Estimated by a model fitted to DFT

1. Ti$_2$AlC(0001)/LaVO$_4$(010): estimated r2SCAN+rVV10 (remark: this method failed a lab check: work of separation) separation work 2.64 J m-2
2. F-43m ZnTe(110) on R-3m NaN3(01-12): estimated r2SCAN+rVV10 separation work 0.23 J m-2
3. NiSb$_2$(101)/CeO$_2$(111): estimated r2SCAN+rVV10 (remark: this method failed a lab check: work of separation) separation work 0.7 J m-2
4. P63/mmc ScTe(10-10) on Fm-3m Al(110): estimated r2SCAN+rVV10 separation work 0.51 J m-2